Estimated by a model fitted to DFT

* tetragonal AgAlSe2 (101) covered by cubic KCl (110): surrogate r²SCAN+rVV10 ideal work of separation (W_sep) 0.6 J/m^2
* rhombohedral Y2C (0001) covered by rock-salt PaN (111): surrogate r²SCAN+rVV10 ideal work of separation (W_sep) 2.9 J/m^2
* hexagonal SrAgP (10-12) covered by cubic CoSi2 (111): surrogate r²SCAN+rVV10 (remark: this method failed a lab check: work of separation) ideal work of separation (W_sep) 1.6 J/m^2
* Pm-3m TiRu(100) on I4/m Nb4N5(001): surrogate r²SCAN+rVV10 ideal work of separation (W_sep) 5 J/m^2
* fcc Th (111) covered by orthorhombic Ni2Ge (001): surrogate r²SCAN+rVV10 ideal work of separation (W_sep) 3.9 J/m^2
* rhombohedral B13C2 (0001) covered by fcc Au (111): surrogate r²SCAN+rVV10 ideal work of separation (W_sep) 2.6 J/m^2
* hexagonal Tc (0001) covered by AlB2-type YSi2 (11-20): surrogate r²SCAN+rVV10 ideal work of separation (W_sep) 3.6 J/m^2
* tetragonal Cu2CdSiTe4 (001) covered by rock-salt NdTe (100): surrogate r²SCAN+rVV10 (remark: this method failed a lab check: work of separation) ideal work of separation (W_sep) 0.9 J/m^2
* spinel Co3O4 (100) covered by cubic SrO (100): surrogate r²SCAN+rVV10 ideal work of separation (W_sep) 1.7 J/m^2
* L21 Co2FeAl (110) covered by L10 NbIr (101): surrogate r²SCAN+rVV10 ideal work of separation (W_sep) 4.7 J/m^2
* Hf (0001) on a MnP-type NiSi (011) substrate: surrogate r²SCAN+rVV10 (remark: this method has passed no lab check, and failed one on pairs that react) separation work 4.2 J/m^2
* tetragonal CoSn2 (101) covered by tetragonal Hf2Ge (101): surrogate r²SCAN+rVV10 ideal work of separation (W_sep) 2.9 J/m^2